Calculated results with some random noise added

When C occupying one S site next to the Mo vacancy in bulk 2H-MoS2 is calculated with approximate HSE06 (remark: C_S–v_Mo(-2) can rearrange into a lower defect; C_S–v_Mo can rearrange into a lower defect), the depth of the -1/-2 level below the CBM is 0.13 eV. We ran approximate HSE06 on a single C atom replacing As directly beside a single As vacancy in zinc-blende BAs (remark: C_As–v_As(0) can rearrange into a lower defect; at or just beyond a band edge in HSE06) and found that its transition level below conduction band (+1/0) is 1.86 eV. When Li on the Ga site in β-Ga2O3 is calculated with approximate HSE06, the E_C − ε(0/-1) is 2.59 eV. When the La_Zr substitutional defect with a single Al atom replacing Si as its nearest neighbour in zircon, ZrSiO4 is calculated with approximate HSE06 (remark: the host may rearrange around Al_Si–La_Zr(+1)), the transition level below conduction band (+1/-1) is 5.93 eV. When the nearest-neighbour configuration of substitutional F on the O site and Mg occupying one Si site in α-quartz SiO2 is calculated with approximate HSE06 (remark: the host may rearrange around F_O–Mg_Si(+2); the host may rearrange around F_O–Mg_Si(+1)), the +2/+1 thermodynamic level below the CBM is 7.09 eV. We ran approximate HSE06 on one Hf atom in place of a host Al atom in the first coordination shell of the N vacancy in wurtzite AlN and found that its +2/+1 transition level relative to the CBM (downward) is 2 eV. We ran approximate HSE06 on the F_O-Mg_Sc complex in bixbyite Sc2O3 and found that its +1/0 transition level relative to the CBM (downward) is 4.91 eV. We ran approximate HSE06 on Ag on the Cd site in zinc-blende CdTe [F-43m] and found that its ε(0/-1) measured down from the conduction band edge is 0.81 eV. We ran approximate HSE06 on Sc on Hf's site next to Ta on Hf's site in monoclinic HfO2 and found that its E_C − ε(0/-1) is 0.72 eV. When lanthanum in place of one aluminum atom paired with a H_i interstitial in corundum (Al2O3) is calculated with approximate HSE06, the energy of the +2/+1 transition below the conduction band bottom is 7.9 eV. When Ca on Ga's site next to Fe on Ga's site in wurtzite GaN is calculated with approximate HSE06, the distance of the +1/0 level below the conduction band is 3.12 eV. We ran approximate HSE06 on lanthanum in place of one zirconium atom in Hf0.5Zr0.5O2 in hafnia's polar orthorhombic form, with Hf and Zr in alternate (001) planes (remark: the host may rearrange around La_Zr(+1); the host may rearrange around La_Zr(+2)) and found that its depth of the +2/+1 level below the CBM is 5.5 eV.